# Surrogate-model predictions

compound  space group  case  theory  remark  result
ZnTe(100) (F-43m)/GeTe(110) (Fm-3m) heterointerface  -  -  ML-r²SCAN+rVV10 with HSE06 band edges  -  valence band offset E<sub>v</sub>(ZnTe) − E<sub>v</sub>(GeTe) -0.45 eV
amorphous AsTeS (atomic ratio As:Te:S = 19:73:8)  -  -  ML-r²SCAN with HSE06's shift  a learned potential made the glass; this method failed a lab check  estimated Tauc gap 0.60 eV
SrIn  Pm-3m  -  ML-PBEsol  -  intrinsic resistivity at 300 K 29.0 μΩ cm
Ba<sub>3</sub>Mg<sub>3</sub>SnO<sub>8</sub>  P-6c2  -  ML-TASK  -  estimated band gap 4.44 eV
Ca<sub>2</sub>ZrTiSi<sub>2</sub>O<sub>10</sub>  P-1  Sb-on-Si substitution  ML-r²SCAN with HSE06 band edges  further charges may be stable  donor level (+1/0) above E<sub>v</sub> 3.86 eV
Ag<sub>3</sub>Sb/c-BN(001) stack  -  -  ML-r2SCAN  -  interfacial energy γ 4.99 J m⁻²
AgCsZnSiS<sub>4</sub>  I-4  Zn vacancy, defect formation energy minimized over growth conditions  ML-r²SCAN+rVV10 with HSE06 band edges  further charges may be stable  ΔH<sub>f</sub> (E<sub>F</sub> = E<sub>VBM</sub> + E<sub>g</sub>/2) 0.13 eV
CsNb<sub>13</sub>O<sub>33</sub>  C2/m  -  ML-r2SCAN  -  electronic contribution to the dielectric constant from r2SCAN 4.53
SrScRh  P4/nmm  -  ML-r2SCAN  -  unscreened plasma frequency 2.45 eV
a-Be<sub>0.5</sub>Hf<sub>0.5</sub>O<sub>0.91</sub>N<sub>0.39</sub>/GaP insulator-semiconductor interface  -  -  ML-r²SCAN with hybrid band edges  a learned potential made the glass; this method failed a lab check  conduction band offset (CBO, Be<sub>0.5</sub>Hf<sub>0.5</sub>O<sub>0.91</sub>N<sub>0.39</sub> relative to GaP) 1.27 eV
Mg<sub>4</sub>Sr<sub>2</sub>Br  Pmn2<sub>1</sub>  (100) face  ML-r2SCAN  -  r2SCAN-calculated oxygen adsorption energy ΔE_O -2.68 eV
BePtBr<sub>6</sub>  Cmmm  -  ML-r2SCAN  -  estimated band gap 1.22 eV